Properties predicted by machine learning for known or invented materials (not simulated directly).

With ML-DFT (r2SCAN), we obtain for a dilute Ca solute in Bi in Fd-3m a solution energy relative to the elemental solute of -1.27 eV.
With ML-DFT (r2SCAN), we obtain for a dilute Cu solute in Mn in I-43m a solution energy relative to the elemental solute of -0.11 eV.
Calculations on an isolated Pd impurity in fcc nickel with ML-DFT (r2SCAN) yield a solution energy relative to the elemental solute of 0.34 eV.
With ML-DFT (r2SCAN), we obtain for an isolated Al impurity in bcc niobium metal a solution energy relative to the elemental solute of -0.75 eV.
With ML-DFT (r2SCAN), we obtain for a dilute Ga solute in Ti in P63/mmc a solution energy relative to the elemental solute of -1.15 eV.
With ML-DFT (r2SCAN), we obtain for an isolated Te impurity in ruthenium metal in #194 a solution energy relative to the elemental solute of 1.91 eV.
Calculations on an isolated Cu impurity in omega-hafnium with ML-DFT (r2SCAN) yield a solution energy relative to the elemental solute of 0.66 eV.
With ML-DFT (r2SCAN), we obtain for a dilute Si solute in Rh in Fm-3m a solution energy relative to the elemental solute of -1.57 eV.
Calculations on an isolated Ru impurity in indium in #139 with ML-DFT (r2SCAN) yield a solution energy relative to the elemental solute of 1.27 eV.
With ML-r2SCAN+rVV10, we obtain for an isolated Hf impurity in antimony in #166 a solution energy relative to the elemental solute of 0.71 eV.
Calculations on an isolated Te impurity in bcc molybdenum with ML-DFT (r2SCAN) yield a solution energy relative to the elemental solute of 1.59 eV.
Calculations on a dilute La solute in Al in Fm-3m with ML-DFT (r2SCAN) yield a solution energy relative to the elemental solute of 0.45 eV.
Calculations on an isolated Ru impurity in fcc palladium with ML-DFT (r2SCAN) yield a solution energy relative to the elemental solute of 0.49 eV.